Rough figures, taken from calculations and perturbed at random.

Our approximate r2SCAN+rVV10 with HSE06 band edges estimate of the valence-band edge of In2Se3-tet above that of SnS for SnS on In2Se3-tet (remark: this method failed a lab check: barrier for holes) is -0.19 eV.
Property: association energy (H_i[+] + H_i[+] ⇌ (H_i-H_i)[2+], > 0 is attractive); system: interstitial H next to interstitial H in β-Si3N4 (P63/m); approximate PBE0 value: about -0.75 eV.
For migration of the chlorine interstitial in rhombohedral lithium tantalate (q = +1), approximate r2SCAN gives the ΔEm for 3D migration as about 0.84 eV.
Applied to B in place of Al or Ga at the interface of Al0.5Ga0.5As on GaAs(001) (0.78×10¹⁴ per cm²), approximate r2SCAN gives the segregation energy from bulk Al0.5Ga0.5As as -0.12 eV.
In the case of a bilayer with SrFI on top of PtS2, the conduction-band edge of SrFI above that of PtS2 from approximate r2SCAN+rVV10 with HSE06 band edges is about 2.4 eV.
This section concerns PtSeTe on PtSe2, whose conduction-band edge of PtSeTe above that of PtSe2 in approximate r2SCAN+rVV10 with HSE06 band edges is 0.94 eV.
Method: approximate r2SCAN; property: E(impurity at interface) − E(impurity in bulk Si); structure: the F interstitial at the interface between Si0.75Ge0.25 and the Si(001) substrate (0.84×10¹⁴ per cm²) (remark: the alloy is an ordered stand-in); value: -0.08 eV.
For the hexagonal WS2 (0001)/orthorhombic BaPdS2 (110) interface, the conduction-band edge of WS2 above that of BaPdS2 at the approximate r2SCAN+rVV10 with HSE06 band edges level of theory is about -0.23 eV.
Going by approximate HSE06, the metastable E(3+/2+) - E_VBM for gallium-site silicon adjacent to a vacant oxygen site in IGZO (InGaZnO4) (P2/m, an ordered alloy) should be 2.48 eV.
